formula	space group	system	method	remark	E(+1/0) - E_VBM [eV]
BaMg5Bi4 intermetallic	P-3m1, No. 164	interstitial Ba	ML-r2SCAN+rVV10 with HSE06 band edges	further charges may be stable	0.56
potassium gold phosphide (K5AuP2)	P6_3/mmc, No. 194	vanadium on the P site	ML-hybrid DFT (HSE06)	further charges may be stable	0.52
silver beryllium tin sulfide (Ag2BeSnS4)	I-4, No. 82	P on the Sn site	ML-r2SCAN with HSE06 band edges	further charges may be stable	1.66
magnesium mercury sulfide (MgHg2S3)	Imm2, No. 44	H at an interstitial site	ML-DD-RSH-CAM	further charges may be stable	1.97
barium titanium oxide (BaTi4O9)	Pmmn, No. 59	H at an interstitial site	ML-DD-RSH-CAM	further charges may be stable	4.37
Cd4SeS3	R3m, No. 160	H at an interstitial site	ML-hybrid DFT (HSE06)	further charges may be stable	1.70
PtS2	R-3m	interstitial H	ML-hybrid DFT (HSE06)	further charges may be stable	1.29
B3AsSe2	R3m, No. 160	F on the Se site	ML-r2SCAN+rVV10 with HSE06 band edges	further charges may be stable	0.69
nickel iron sulfide (NiFeS4)	P2_1/c, No. 14	Ni-on-S antisite	ML-DD-RSH-CAM	further charges may be stable	0.68
Rb3AsS4	Pmn2_1, No. 31	O on the As site	ML-r2SCAN with HSE06 band edges	further charges may be stable	1.38
kesterite-type SnZnCu2S4	-	Sb on the Sn site	ML-hybrid DFT (HSE06)	further charges may be stable	0.66
In7GaO12	C2/c	Si on Ga's site	ML-hybrid DFT (HSE06)	further charges may be stable	2.68
potassium gold selenide (KAuSe)	Cmcm, No. 63	O on the Se site	ML-r2SCAN+rVV10 with HSE06 band edges	further charges may be stable	0.01
C15H30O4	P1, No. 1	O-site vacancy	ML-r2SCAN with HSE06 band edges	further charges may be stable	1.53
mercury cadmium telluride (HgCd2Te3)	Cmc2_1, No. 36	Br on the Te site	ML-hybrid DFT (HSE06)	further charges may be stable	1.05
sodium cadmium chloride (Na6CdCl8)	Fm-3m, No. 225	interstitial Cd	ML-hybrid DFT (HSE06)	further charges may be stable	3.72